Machine-learning estimates, not calculations

According to estimated HSE06, diffusing P interstitials in charge state 0 in SiC (3C) has a migration barrier of 1.6 eV.